Values estimated by a neural network.

monoclinic Ce2OCl3(001) (space group C2/m, No. 12) by ML-r2SCAN -> E_ads(H) from r2SCAN 0.1 eV